A fitted model's guesses for real and hypothetical materials (not calculations):

Crystal & Space group & System & Method & Remark & Result \\
\hline
Ga$_2$MgTe$_7$Y$_2$ & P1, #1 & Y–Te exchange defect, charge: 0 & ML-r2SCAN+rVV10 & - & formation energy of a pair of neighbouring anti-site defects 4.35 eV \\
interface of In$_{0.25}$Ga$_{0.75}$As$_{0.0625}$Sb$_{0.9375}$ with InAlSb (In fraction 0.25), coherently strained to (001)-oriented ZnTe & - & - & ML-HSE06+SOC & this method failed a lab check & VBO (first layer relative to the second layer) 0.28 eV \\
KTe$_2$Ti & P-3m1, #164 & tellurium hopping between interstitial positions, path: the easiest & ML-r2SCAN on a learned potential's paths & - & migration barrier 0.17 eV \\
BN & P6$_3$/mmc, #194 & silicon at the boron position & ML-HSE06 & further charges may be stable & (0/-) CTL above the VBM 3.60 eV \\
Ca4Hf3O10 & I4/mmm & - & ML-r2SCAN & - & effective mass of holes 1.81 mₑ \\
(001) BaSe$_4$V surface & P4/nbm, #125 & - & ML-r2SCAN & - & surface energy per unit area 0.28 J/m2 \\
crystalline W3Mg on amorphous ZrO2 with 7 O/nm² between them & - & - & ML-r2SCAN & a learned potential made the glass & ideal work of separation with unrelaxed surfaces 3.27 J/m2 \\
(110) Ba$_4$Bi$_3$ surface & I-43d, #220 & - & ML-r2SCAN+rVV10 & - & work function Φ 3.06 eV \\
(105) Ga$_6$RhRu$_5$ surface & Immm, #71 & - & ML-r2SCAN & - & work function Φ 4.76 eV \\
Hf$_2$Mg$_3$O$_{13}$Pb$_6$ & P6$_3$mc, #186 & - & ML-r2SCAN & - & predicted energy gap 2.69 eV \\
CoLa$_2$MnO$_6$ & R-3, #148 & - & ML-r2SCAN & without LO-TO splitting & highest phonon wavenumber at q = 0 (without LO–TO splitting) 644 cm⁻¹ \\
DyO$_8$Rb$_3$V$_2$ & P-3m1, #164 & - & ML-PBEsol+U & without LO-TO splitting & highest phonon wavenumber at q = 0 (without LO–TO splitting) 951 cm⁻¹ \\
interface of InGaAs (In fraction 0.5) with InGaAs (In fraction 0.9375), coherently strained to (001)-oriented AlAs$_{0.25}$Sb$_{0.75}$ & - & - & ML-HSE06+SOC & this method failed a lab check & CBO (second layer relative to the first layer) -0.11 eV \\
K4In2Te4Pd2S3 & C2/c & (11-2) surface & ML-r2SCAN & - & E$_{vac}$ − E$_{VBM}$ 4.54 eV \\
Ag$_2$Au$_7$Ga$_2$ & Immm, #71 & - & ML-r2SCAN & - & Drude plasma energy ħΩ_p 6.22 eV \\
As$_3$Be$_4$KLi$_3$P & Pnma, #62 & - & ML-r2SCAN & - & effective mass of holes 0.51 mₑ \\